Q: What does ML-DFT (r2SCAN) give for amorphous SiO2/HfO2 with an oxide layer of 75% Ca and 25% Rb (remark: a learned potential made the glass; this method failed a lab check; the HfO2 is largely crystalline)?
A: The Vt shift is -1.21 V.

Q: What does ML-DFT (r2SCAN) give for Na2AlBO4 (I-4)?
A: The bulk modulus K is 118 GPa.

Q: What does ML-r²SCAN+rVV10 give for CuZn(110) bonded to PbWO4(101) (scheelite structure) (remark: this method failed a lab check)?
A: The work of separation (WoS) is 0.5 J m⁻².

Q: What does ML-HSE06+SOC give for an AlxGa1−xN (x = 0.1875)/In0.125Al0.625Ga0.25N heterostructure on AlN(0001) (remark: this method failed a lab check)?
A: The conduction band offset of In0.125Al0.625Ga0.25N with respect to Al0.1875Ga0.8125N is 0.0 eV.

Task: estimate the ML-DFT (r2SCAN) result for VSI (Pmmn).
Answer: shear modulus 17 GPa

Task: estimate the ML-r²SCAN+rVV10 result for monolayer Sb2Te3 contacted by ZrN(100).
Answer: unrelaxed interfacial cleavage energy 1.3 J m⁻²

Task: estimate the ML-r²SCAN+rVV10 result for amorphous Ge35Sb34Te31 (remark: a learned potential made the glass).
Answer: tensile modulus 33 GPa

Q: What does ML-DD-r²SCANH with spin-orbit coupling give for KBaBiO3 (P213)?
A: The estimated bandgap energy is 5.5 eV.